Surrogate-model predictions

| formula | theory | remark | work of separation [J/m²] |
|---|---|---|---|
| Fm-3m Pt(100) with a P3121 IrGe4(10-11) overlayer | estimated r2SCAN+rVV10 | - | 3.83 |
| I41/amd YSi2(001) with a R-3m PtTe(0001) overlayer | estimated r2SCAN+rVV10 | - | 0.68 |
| Pnma Ca2Ge(011) with a Fm-3m Cu(100) overlayer | estimated r2SCAN+rVV10 | this method failed a lab check: work of separation | 1.8 |
| Mg(0001)–Ta-ended tungsten carbide-type TaN(10−11) interface | estimated r2SCAN+rVV10 | this method has passed no lab check, and failed one on pairs that react | 2.61 |
| C2/m Hf2Te(001) on Fm-3m Pt(110) | estimated r2SCAN+rVV10 | - | 3.31 |
| I4/mmm Gd2BiO2(001) with a Fm-3m Pb(100) overlayer | estimated r2SCAN+rVV10 | - | 1.47 |
| R-3 Ba2BiSbO6(0001) with a Fm-3m SnF3(111) overlayer | estimated r2SCAN+rVV10 | - | 1.3 |
| F-43m CuBr(110) with an I4/mmm SnF4(001) overlayer | estimated r2SCAN+rVV10 | - | 0.18 |